Predictions of a model fitted to DFT for possibly hypothetical materials (not simulated directly):

monoclinic YFeSc2O6 [P21, monoclinic], neutral O vacancy, O-rich chemical potentials / ML-r²SCAN+U / formation energy 4.98 eV
Ag2HgSiS4 [Pc], Hg on Si's site, in the growth that favours it most / ML-r²SCAN with HSE06 band edges (remark: further charges may be stable) / defect formation energy with EF halfway between the VBM and CBM 1.52 eV
Mg4CuTe5 [I-4m2], Cu on Te's site / ML-DD-RSH-CAM (remark: further charges may be stable) / (0/-1) acceptor level above the valence band 1.79 eV
orthorhombic ZnSnSb2 [Pna21, orthorhombic], (001) facet / ML-r²SCAN+rVV10 / surface energy σ 0.58 J/m2
cubic SrSiF6 [Fm-3m, cubic] / ML-HSE06 / predicted band gap 9.66 eV
monoclinic Be4Al7BO16 [C2/m, monoclinic] / ML-r2SCAN / ΔHf -3.14 eV atom⁻¹
monoclinic Cs2Cu2NpS4 [P21, monoclinic] / ML-r²SCAN+rVV10 / hole effective mass mh* 2.20 m_0
BaMg2V2O8 [I41cd] / ML-r2SCAN / static k value 11.3
tetragonal Co6B [P4/mbm, tetragonal] / ML-HSE06 / predicted band gap 0.00 eV
orthorhombic Zr3CoMg [Cmmm, orthorhombic] / ML-r2SCAN / predicted band gap 0.00 eV
monoclinic Be9In2GaAg9Te18 [P21, monoclinic] / ML-r²SCAN+rVV10 / electron effective mass 0.38 m_0
melt-quenched amorphous (ZrO2)0.438(GeO2)0.312(Y2O3)0.156(Al2O3)0.094 / ML-r²SCAN+rVV10 (remark: a learned potential made the glass) / dens. 4.87 g/cm³
HfS2(0001) (P-3m1)/ZnSiO3(110) (C2/c) interface / ML-r²SCAN+rVV10 (remark: this method failed a lab check) / work of separation W_sep 0.30 J/m2
a-SiO2/(Ba,Lu)Ox/a-HfO2 (Ba:Lu = 75:25 in the interlayer) / ML-r2SCAN (remark: a learned potential made the glass; this method failed a lab check; the HfO2 is largely crystalline) / Vth change -1.128 V
In(001) contact to MoSe2 monolayer / ML-r²SCAN+rVV10 / unrelaxed separation energy per unit area 0.41 J/m2
tetragonal NaLiYAlFe2H12 [I-42d, tetragonal], temperature: 300 / ML-r2SCAN / lattice contribution to the thermal conductivity at 300 K (directional average, single isotope per element, r2SCAN + BTE) 3.7 W/m·K
tetragonal Hf2WO6 [P42/mnm, tetragonal] / ML-r²SCAN+U+rVV10 / predicted band gap 1.70 eV
V2AlC(0001) (P63/mmc)/SrHg(100) (Pm-3m) interface, fit 2 / ML-r²SCAN+rVV10 (remark: this method failed a lab check) / work of separation W_sep 2.66 J/m2
tetragonal ZrPSb [P4/nmm, tetragonal] / ML-r²SCAN+rVV10 / incompressibility 111 GPa
monoclinic Ca2TiS4 [Cm, monoclinic] / ML-r2SCAN (remark: without LO-TO splitting) / top zone-centre optical mode 370 cm-1
monoclinic SrGa2Ge2O8 [C2/c, monoclinic] / ML-r2SCAN (remark: without LO-TO splitting) / top zone-centre optical mode 915 cm-1
In0.1875Ga0.8125Sb/GaAs0.125Sb0.875 on InAs(001) / ML-HSE06 with spin–orbit coupling (remark: this method failed a lab check) / valence band offset Ev(In0.1875Ga0.8125Sb) − Ev(GaAs0.125Sb0.875) 0.12 eV
monoclinic Sb(PSe3)3 [P21/c, monoclinic] / ML-r2SCAN / hole effective mass mh* 2.30 m_0
orthorhombic Ca3InSn3 [Imm2, orthorhombic] / ML-r²SCAN+rVV10 / incompressibility 41.5 GPa
amorphous SiO2/HfO2 with an oxide layer of Tm / ML-r2SCAN (remark: a learned potential made the glass; this method failed a lab check; the HfO2 is largely crystalline) / Vth change -0.244 V
orthorhombic HgZnSbI [Pmma, orthorhombic] / ML-HSE06+D3 / predicted band gap 1.75 eV
Ti2BN [P63/mmc], neutral B vacancy, B-rich / ML-r2SCAN / formation energy 1.59 eV
amorphous Y56Nb16La15Al13 oxide / ML-r²SCAN with HSE06's shift (remark: a learned potential made the glass; this method failed a lab check) / predicted band gap energy by the Tauc method 4.67 eV
RbCdPO4 [Cmcm] / ML-r2SCAN / hole effective mass mh* 2.25 m_0
TiO2(112) (I41/amd)/LiZnN(110) (F-43m) junction / ML-r²SCAN+rVV10 with HSE06 band edges / valence band offset Ev(TiO2) − Ev(LiZnN) -2.58 eV
melt-quenched amorphous (Al2O3)0.418(MgO)0.298(SiO2)0.284 / ML-r²SCAN+rVV10 (remark: a learned potential made the glass) / formation energy E_f -3.11 eV atom⁻¹
monoclinic SrSc4TiCr3S18 [C2/c, monoclinic] / ML-r²SCAN+rVV10 (remark: without LO-TO splitting) / top zone-centre optical mode 434 cm-1